Approximate values from a learned model

ML-HSE06 hybrid DFT run on Bi3O2S2I (P4mm) finished: estimated band gap = 1.50 eV
ML-HSE06 hybrid DFT run on Rb3GaCl6 (P-3m1) finished: estimated band gap = 4.94 eV
ML-HSE06 hybrid DFT run on RaCu2O3 (Pmmn) finished: estimated band gap = 3.09 eV
ML-HSE06 hybrid DFT run on Ba2NiIrO6 (R-3m) finished: estimated band gap = 1.82 eV
ML-HSE06 hybrid DFT run on Ag2BiAlTe4 (Pmn21) finished: estimated band gap = 1.08 eV
ML-HSE06 hybrid DFT run on TaO2(BrO3) (Immm) finished: estimated band gap = 2.95 eV
ML-G0W0 with spin-orbit coupling run on BaSrZnWO6 (P21) finished: estimated band gap = 4.99 eV
ML-HSE06 hybrid DFT run on Co2LaPt (P4/mmm) finished: estimated band gap = 0.00 eV